Learned estimates of DFT results for materials that may not exist:

Compound, Symmetry, Method, Result
AuCa2InIr8MnY3, "C2/m, No. 12", ML-DFT-r2SCAN, imaginary part of the interband dielectric function at 1.25 eV 36.1
CsSrSbO3, P3, ML-DFT-r2SCAN, magnetic moment per atom 0.000 μB per atom
FeHo6S14Si2, "P3, No. 143", ML-DFT-r2SCAN, vibrational Helmholtz energy A_vib at 200 K 20.7 meV per atom
CuLiS3Zr, "Cmcm, No. 63", ML-DFT-r2SCAN, formation energy per atom including spin-orbit coupling -1.39 eV/atom
Ba2Co3N2, "Aea2, No. 41", ML-DFT-PBEsol, modulus of elasticity in tension 76 GPa
Cl5Cs4F5K4Na2, "Cc, No. 9", ML-r2SCAN shifted to the HSE06 gap, n(0) 1.533
Sr2MgMoO6, C2/m, ML-r2SCAN shifted to the HSE06 gap, V_d 17.1
Cd2Cl2Cs3F5, "Pmc21, No. 26", ML-r2SCAN shifted to the HSE06 gap, ideal solar cell efficiency for a 0.5 μm thick absorber with direct absorption only 0.1 %
La2O5Sr2, "Pbam, No. 55", ML-DFT-r2SCAN, modulus of elasticity in tension 100 GPa
Ca2Sr, "Fd-3m, No. 227", ML-DFT-r2SCAN, ν 0.287
BaCaLa2Rh, P4/mmm, ML-DFT-r2SCAN, modulus of elasticity in tension 42.0 GPa
S4SbY, "P-1, No. 2", ML-r2SCAN+rVV10, "ω_LO,max at Γ 388 cm^-1"
BGaMn, "Cmmm, No. 65", ML-DFT-r2SCAN, rms band velocity at the Fermi level 4.15 ×10⁵ m/s
In2SbSe4, "P4/nnc, No. 126", ML-r2SCAN+rVV10 shifted to the HSE06 gap, direct optical absorption onset E_onset at 1 μm⁻¹ 2.34 eV
Br5Na2O15Rb3U5, "P-1, No. 2", ML-DFT-r2SCAN, highest polar longitudinal optical phonon frequency 840 cm^-1
SbN4H10F6, P21/c, ML-r2SCAN+rVV10 shifted to the HSE06 gap, Δn(589 nm) 0.0169